Surrogate-model predictions for materials that may not exist

When ScYCS (P-3m1) is calculated with ML-r²SCAN, the mass per unit volume is 4.29 g/cm³.